# Output of a DFT surrogate (not first-principles results)

ML-r2SCAN gives Ca4Hf3O10 (space group I4/mmm) an estimated minimum direct band gap of 4.25 eV.

ML-r2SCAN gives Cu2YMo2O8 (space group P21/c) an estimated minimum direct band gap of 0.70 eV.

ML-r2SCAN+U gives SrTi(BO3)2 (space group P-31c) an estimated minimum direct band gap of 3.50 eV.

ML-r2SCAN+rVV10 gives rhombohedral CaHgI2 (space group R-3m) an estimated minimum direct band gap of 3.65 eV.

ML-r2SCAN+rVV10 gives triclinic NaPdBr3 (space group P-1) an estimated minimum direct band gap of 1.41 eV.

ML-HSE06 gives orthorhombic BaRuOF4 (space group Pbcm) an estimated minimum direct band gap of 1.96 eV.

ML-r2SCAN predicts that rhombohedral NiY3O6 (space group R32) has an estimated minimum direct band gap of 0.85 eV.

ML-HSE06 predicts that SmNb(BO3)2 (space group R-3) (remark: 4f levels left out) has an estimated minimum direct band gap of 2.11 eV.

ML-HSE06 gives monoclinic calcium diphosphate (Ca2P2O7) (space group C2/c) an estimated minimum direct band gap of 7.38 eV.

ML-r2SCAN gives Li4NbO8 (space group C2/m) an estimated minimum direct band gap of 1.62 eV.

ML-r2SCAN predicts that tetragonal NaGdSi2N4 (space group I-4) has an estimated minimum direct band gap of 3.51 eV.

ML-r2SCAN+rVV10 predicts that C4H12Cl5N (space group C2/c) has an estimated minimum direct band gap of 4.32 eV.

ML-r2SCAN+rVV10 gives trigonal TlCaYCl6 (space group P-31c) an estimated minimum direct band gap of 4.72 eV.

ML-r2SCAN predicts that tetragonal Fr7Pa7Ga7AsN22 (space group I41/amd) has an estimated minimum direct band gap of 1.59 eV.

ML-r2SCAN+rVV10 gives triclinic Ta2AlSb3PbO13 (space group P-1) an estimated minimum direct band gap of 3.09 eV.

ML-r2SCAN predicts that rhombohedral aluminum perrhenate (AlRe3O12) (space group R3m) has an estimated minimum direct band gap of 4.24 eV.

ML-r2SCAN predicts that monoclinic InGaF4 (space group C2/c) has an estimated minimum direct band gap of 3.01 eV.

ML-HSE06 predicts that monoclinic Rb6I2BrCl3 (space group C2/m) has an estimated minimum direct band gap of 4.97 eV.

ML-HSE06 gives SrMnPoO6 (space group P312) an estimated minimum direct band gap of 3.09 eV.

ML-HSE06 gives monoclinic LiMg14V7Cu2O48 (space group Cm) an estimated minimum direct band gap of 2.54 eV.

ML-r2SCAN+rVV10 gives monoclinic Rb2SrCd2S4 (space group C2/m) an estimated minimum direct band gap of 2.24 eV.

ML-HSE06 gives RhPSe (space group Pbca) an estimated minimum direct band gap of 1.76 eV.

ML-HSE06 predicts that tetragonal TlY(PO4)2 (space group I-4m2) has an estimated minimum direct band gap of 3.86 eV.

ML-HSE06 gives trigonal RbLiCeBr6 (space group P-31c) an estimated minimum direct band gap of 2.63 eV.

ML-r2SCAN predicts that RbAs4N7 (space group Pnma) has an estimated minimum direct band gap of 2.74 eV.

ML-r2SCAN predicts that monoclinic Ba2Y2O5 (space group P21/m) has an estimated minimum direct band gap of 3.13 eV.

ML-r2SCAN+rVV10 gives tetragonal cesium cadmium bromide (CsCdBr3) (space group P4/nbm) an estimated minimum direct band gap of 2.74 eV.

ML-HSE06 predicts that trigonal K3Ac(BO3)2 (space group P-3m1) has an estimated minimum direct band gap of 4.28 eV.

ML-HSE06 gives tetragonal Na12Np2SiSe10S4 (space group I4/m) an estimated minimum direct band gap of 1.44 eV.

ML-HSE06 gives orthorhombic NaLi2TaSeS3 (space group Pmn21) an estimated minimum direct band gap of 3.88 eV.

ML-HSE06 predicts that orthorhombic Hf2N2Se (space group Immm) has an estimated minimum direct band gap of 3.01 eV.

ML-HSE06 predicts that Sr2InRhO5 (space group Cmc21) has an estimated minimum direct band gap of 2.90 eV.